Surrogate-model predictions for real and hypothetical materials:

When the calcium manganese sulfide CaMnS2 (Pmmn) (at 300 K) is calculated with ML-r²SCAN+U, the 100 × κC/(κP + κC) is 13.4.

When the terbium silver selenide TbAgSe2 (I41md) (at 300 K) is calculated with ML-r²SCAN+rVV10, the 100 × κC/(κP + κC) is 16.6.

We ran ML-r²SCAN on the bismuth gallium vanadium oxide Bi7GaV24O72 (C2) (at 300 K) and found that its 100 × κC/(κP + κC) is 52.9.

When BaC2Na2O9Y2 (Ama2) (at 300 K) is calculated with ML-r²SCAN, the 100 × κC/(κP + κC) is 40.3.

We ran ML-r²SCAN on Li4Al3Sn3O12Cl (P-43n) (at 300 K) and found that its 100 × κC/(κP + κC) is 5.4.

We ran ML-r²SCAN+rVV10 on the rubidium copper uranium selenide RbCuUSe3 (Cmcm) (at 300 K) and found that its 100 × κC/(κP + κC) is 4.5.

We ran ML-r²SCAN+rVV10 on the thallium gold oxide TlAuO2 (P21/m) (at 300 K) and found that its 100 × κC/(κP + κC) is 2.3.

When NiInMoO6 (P42nm) (at 300 K) is calculated with ML-r²SCAN+U, the 100 × κC/(κP + κC) is 9.7.

When CdCl10I2La4 (R-3m) (at 300 K) is calculated with ML-r²SCAN+rVV10, the 100 × κC/(κP + κC) is 16.2.

When AgCu2AsS4 (I-42m) (at 300 K) is calculated with ML-r²SCAN, the 100 × κC/(κP + κC) is 12.4.

We ran ML-r²SCAN on CdGeO2Te2Tl2 (C2) (at 300 K) and found that its 100 × κC/(κP + κC) is 27.2.

We ran ML-r²SCAN+U on the manganese yttrium titanium oxide MnY2TiO6 (I4/mmm) (at 300 K) and found that its 100 × κC/(κP + κC) is 21.1.

We ran ML-r²SCAN+U on Ge2Na3O6Sb (P4mm) (at 300 K) and found that its 100 × κC/(κP + κC) is 14.9.

We ran ML-r²SCAN on BaClO3Pa (P21/m) (at 300 K) and found that its 100 × κC/(κP + κC) is 11.4.

We ran ML-r²SCAN on AlLa3O9Se (P63) (at 300 K) and found that its 100 × κC/(κP + κC) is 12.7.

When TlTaO3 (I-42d) (at 300 K) is calculated with ML-r²SCAN+rVV10, the 100 × κC/(κP + κC) is 23.8.